Machine-learning estimates, not calculations

Task: estimate the ML-r2SCAN+rVV10 result for a MnIr (112)/fcc Co (100) junction.
Answer: ideal work of separation 4.29 J m⁻²

Q: What does ML-r2SCAN+rVV10 give for F-43m GaP(111)B on Fm-3m Na2S(111)?
A: The ideal work of separation is 0.86 J m⁻².

Q: What does ML-r2SCAN+rVV10 give for a VB2 (10-12)/CdSnAs2 (110) junction (remark: this method failed a lab check: work of separation)?
A: The ideal work of separation is 2.34 J m⁻².

Task: estimate the ML-r2SCAN+rVV10 result for a LaBi (100)/Hf (10-10) junction.
Answer: ideal work of separation 2.02 J m⁻²